Surrogate-model predictions

| formula | functional | remark | result |
|---|---|---|---|
| P213 CoSi(100) on F-43m GaN(100) | ML-estimated r²SCAN+rVV10 | this method failed a lab check: work of separation | interface separation energy 4.1 J m-2 |
| cubic GeTe(110) deposited on MnO$_{2}$(100) | ML-estimated r²SCAN+rVV10 | - | interface separation energy 1.1 J m-2 |
| Pm-3m TiRu(100) on Fm-3m RbCl(100) | ML-estimated r²SCAN+rVV10 | this method failed a lab check: work of separation | interface separation energy 0.5 J m-2 |
| GaAs(100) deposited on NaYS$_{2}$(10$\bar{1}$4) | ML-estimated r²SCAN+rVV10 | - | interface separation energy 0.8 J m-2 |
| Pm-3m Ni3Ge(110) on I41/amd YPO4(110) | ML-estimated r²SCAN+rVV10 | this method failed a lab check: work of separation | interface separation energy 1.3 J m-2 |
| LiF(100) deposited on AgIn$_{5}$Se$_{8}$(001) | ML-estimated r²SCAN+rVV10 | - | interface separation energy 0.3 J m-2 |
| NaHF$_{2}$(01$\bar{1}$2) deposited on MgAl$_{2}$Se$_{4}$(0001) | ML-estimated r²SCAN+rVV10 | - | interface separation energy 0.2 J m-2 |
| I4/m Nb4N5(001) on P4/nmm Ta2Se(001) | ML-estimated r²SCAN+rVV10 | - | interface separation energy 0.9 J m-2 |
| Sn(110) deposited on Hf$_{5}$Te$_{4}$(110) | ML-estimated r²SCAN+rVV10 | - | interface separation energy 1 J m-2 |
| P-6m2 ZrTe(10-11) on Cmcm CaAg(001) | ML-estimated r²SCAN+rVV10 | - | interface separation energy 1.5 J m-2 |
| Nb$_{3}$Sn(110) deposited on CaF$_{2}$(110) | ML-estimated r²SCAN+rVV10 | this method failed a lab check: work of separation | interface separation energy 1 J m-2 |
| CuFeO$_{2}$(01$\bar{1}$2) deposited on KI(110) | ML-estimated r²SCAN+rVV10 | - | interface separation energy 0.4 J m-2 |
| Fm-3m LaS(100) on P-3m1 SrMg2Bi2(0001) | ML-estimated r²SCAN+rVV10 | this method failed a lab check: work of separation | interface separation energy 1 J m-2 |
| NbC(100) deposited on BaMoO$_{3}$(100) | ML-estimated r²SCAN+rVV10 | - | interface separation energy 1.6 J m-2 |
| TaN(11$\bar{2}$0) [P$\bar{6}$m2] deposited on ThN(100) | ML-estimated r²SCAN+rVV10 | - | interface separation energy 2.5 J m-2 |
| BaAg$_{2}$(121) deposited on HfH$_{2}$(101) | ML-estimated r²SCAN+rVV10 | - | interface separation energy 1.2 J m-2 |
| CuInSe$_{2}$(101) deposited on LaOF(101) | ML-estimated r²SCAN+rVV10 | - | interface separation energy 0.5 J m-2 |
| P63/mmc Pr(0001) on Pnma Ca2Ge(001) | ML-estimated r²SCAN+rVV10 | this method failed a lab check: work of separation | interface separation energy 1.3 J m-2 |
| ScSe(100) deposited on HfB$_{2}$(11$\bar{2}$0) | ML-estimated r²SCAN+rVV10 | - | interface separation energy 2.4 J m-2 |
| CdSnP$_{2}$(110) deposited on KTbS$_{2}$(0001) | ML-estimated r²SCAN+rVV10 | - | interface separation energy 0.3 J m-2 |
| Ir$_{4}$Si$_{5}$(10$\bar{1}$) deposited on SrF$_{2}$(111) | ML-estimated r²SCAN+rVV10 | this method failed a lab check: work of separation | interface separation energy 0.6 J m-2 |
| LaCu$_{2}$(10$\bar{1}$1) deposited on Ag(110) | ML-estimated r²SCAN+rVV10 | - | interface separation energy 2.2 J m-2 |
| P4/mmm CoPt(001) on Pm-3m LaZn(110) | ML-estimated r²SCAN+rVV10 | - | interface separation energy 3.8 J m-2 |
| P-6m2 WC(10-11) on P4/nmm BiOCl(001) | ML-estimated r²SCAN+rVV10 | this method failed a lab check: work of separation | interface separation energy 0.9 J m-2 |
| YSi(001) deposited on LiPd(10$\bar{1}$0) | ML-estimated r²SCAN+rVV10 | - | interface separation energy 3 J m-2 |
| TiAl$_{3}$(001) deposited on LuIr$_{2}$(110) | ML-estimated r²SCAN+rVV10 | - | interface separation energy 4.6 J m-2 |
| YF$_{3}$(111) deposited on Li$_{2}$Te(110) | ML-estimated r²SCAN+rVV10 | - | interface separation energy 1 J m-2 |
| NiMnSb(110) deposited on Ag(111) | ML-estimated r²SCAN+rVV10 | - | interface separation energy 1.9 J m-2 |
| RuAl(110) deposited on ScB$_{2}$(10$\bar{1}$1) | ML-estimated r²SCAN+rVV10 | - | interface separation energy 4 J m-2 |
| Na(110)–ZnWO$_{4}$(010) (wolframite structure) interface | ML-estimated r²SCAN+rVV10 | this method failed a lab check: a work of adhesion's change between two substrates | work of interfacial separation per unit area 0.9 J m-2 |
| R-3m Pt3Te4(0001) on Cmcm Ta3N5(001) | ML-estimated r²SCAN+rVV10 | this method failed a lab check: work of separation | interface separation energy 0.7 J m-2 |
| CdCl$_{2}$(0001) deposited on AlP(111)A | ML-estimated r²SCAN+rVV10 | - | interface separation energy 0.4 J m-2 |